Machine-learning estimates for known or invented materials (not simulated directly)

With ML-DFT (r2SCAN), we obtain for Zn3Sm4O9 [R3] a r2SCAN electronic dielectric constant of 4.15.
With ML-hybrid DFT (HSE06), we obtain for TlPbVO4 [#62] a high-frequency relative permittivity of 4.68.
Calculations on Sr2VAlO6 [C2/m] with ML-hybrid DFT (HSE06) yield a high-frequency relative permittivity of 4.90.
Calculations on K3LiMgAlSbAs2 [#72] with ML-DFT (r2SCAN) yield a r2SCAN electronic dielectric constant of 6.25.
Calculations on LaYGa2O6 [#73] with ML-hybrid DFT (HSE06) yield a high-frequency relative permittivity of 3.79.
With ML-DFT (r2SCAN), we obtain for LaTi2SiN5 [P21] a high-frequency relative permittivity of 8.8.
Calculations on NaBa2B5O10 [P21/m] with ML-DFT (r2SCAN) yield a high-frequency relative permittivity of 2.72.
With ML-HSEsol, we obtain for Ra3Mo2O9 [C2/c] a high-frequency relative permittivity of 4.18.